To the reader: each result here is what a machine-learned model estimates the named functional would give, not a calculation or measurement. Some random noise has been added.

[surrogate r2SCAN] The segregation energy (minimum dopant energy over interface sites minus its energy within the semiconductor) for one N atom in an interstitial position located at the Si(001)/WGe2 boundary (remark: an idealized interface) is -1.4 eV.
The value we adopt for the surrogate r2SCAN work of adhesion (energy per area to part the interface into relaxed surfaces, leaving the impurity where the energy is lower) of Ni(111)/rutile-type SnO2(100) with B at 1/2 monolayer coverage between film and substrate (remark: not checked against measurements) is 2.76 J/m2.
Applied to Au(111) in contact with Ti-ended aluminium diboride-type TiB2(0001) across an interface containing S at 1 monolayer coverage (remark: not checked against measurements), surrogate r2SCAN gives the impurity-modified work of separation as 0.75 J/m2.
For an extra Zn atom between lattice sites next to P on the Ge sublattice in germanium, surrogate HSE06 gives the pair binding energy (energy of the isolated neutral defects minus that of the neutral pair) as 0.91 eV.
Surrogate r2SCAN+rVV10 puts the relaxed separation work for rock salt-type NaF(001) coated with V(110), with 4.8e14 Si atoms per square centimetre at the boundary (remark: this method failed a lab check: a work of adhesion's change between two substrates) at about 0.4 J/m².
